BiSrO₂Br (Cmcm, orthorhombic), Ca_Sr center, in the growth that favours it most / ML-r²SCAN with HSE06 band edges (remark: further charges may be stable) / formation energy with Fermi level in mid gap 0.20 eV
Nb₂CaO₄ (Cmm2, orthorhombic) / ML-G0W0 with spin-orbit coupling / predicted band gap 2.05 eV
amorphous Al62N30O8 at 2.537 g/cm³ / ML-DFT-r2SCAN (remark: a learned potential made the glass) / static dielectric constant 10.5
ZnNa₂Ge₂Te₆ (Cc, monoclinic) / ML-DFT-r2SCAN / mean electron effective mass 0.73 m_e
Ho₄H₈IF₃ (P1̄, triclinic) / ML-r²SCAN+rVV10 / shear modulus 41.7 GPa
NbPbBa₂O₆(210) surface (Fm3̄m, cubic) / ML-r²SCAN+rVV10 / work function 3.65 eV
K2BeSiS4 (I-4), K on Si's site / ML-DFT-HSE06 (remark: further charges may be stable) / transition level above valence band (+1/0) 1.19 eV
In0.0625Al0.125Ga0.8125As0.875Sb0.125/Hg0.3125Zn0.6875S0.6875Se0.3125 on AlAs0.75P0.25(001) / ML-HSE06+SOC (remark: this method failed a lab check) / electron barrier from the first layer into the second -0.53 eV
amorphous Hf oxynitride with 81% N / ML-r²SCAN with HSE06's shift (remark: a learned potential made the glass; this method failed a lab check) / predicted Tauc gap 2.82 eV
WO₃(100) surface (Pm3̄m, cubic), from the bulk band edges / ML-DFT-r2SCAN / ionization energy 7.55 eV
ScAgCaTe₃ (P2₁/m, monoclinic), N_Te center / ML-r²SCAN+rVV10 with HSE06 band edges (remark: further charges may be stable) / transition level above valence band (0/-1) 0.00 eV
Si₂₃.₃La₈.₅Sc₃.₅O₆₄.₇ glass / ML-DFT-r2SCAN (remark: a learned potential made the glass) / predicted gap with tail states 4.50 eV
AlZnSbS(112̄0) surface (R3m, rhombohedral), from the bulk band edges / ML-DFT-HSE06 / ionization energy 5.01 eV
Sn₂Cd₂₉Li₂Te₃₂ (P4̄m2, tetragonal), v_Cd center / ML-r²SCAN with HSE06 band edges (remark: further charges may be stable) / transition level above valence band (0/-1) 0.20 eV
Ga₀.₉₃₇₅In₀.₀₆₂₅As/GaAs interface, strained to Al₀.₂₅Ga₀.₇₅P (001) / ML-HSE06+SOC (remark: this method failed a lab check) / hole barrier from the first layer into the second 0.04 eV
La₂Ni₃ in contact with BAs(110) / ML-DFT-r2SCAN / interface energy -1.19 J/m²
BaTe (Fm3̄m, cubic), Baᵢ center, in the growth that favours it most / ML-r²SCAN+rVV10 with HSE06 band edges (remark: further charges may be stable) / formation energy with Fermi level in mid gap 1.31 eV
NbZn3 on c-BN(110) / ML-DFT-r2SCAN / interface energy 3.73 J/m²
TaPdPt2 (Pmmn) / ML-r²SCAN+rVV10 / bulk modulus 276 GPa
AlYO₃ perovskite, Y vacancy hopping, ion charge: 3, path: the easiest / ML-HSE06 on a learned potential's paths / migration barrier 4.07 eV
Na₂O (Fm3̄m, cubic) / ML-r²SCAN0 / formation energy -1.38 eV/atom
HgInGa3As4S (R3m), Cr on Ga's site, in the growth that favours it most / ML-r²SCAN+rVV10 with HSE06 band edges (remark: further charges may be stable) / formation energy with Fermi level in mid gap 1.67 eV
ZrN in contact with Si(111) / ML-r²SCAN with HSE06 band edges (remark: this method failed a lab check) / electron barrier 0.45 eV
Ni₃P(130) surface (Cmcm, orthorhombic) / ML-DFT-r2SCAN / work function 4.91 eV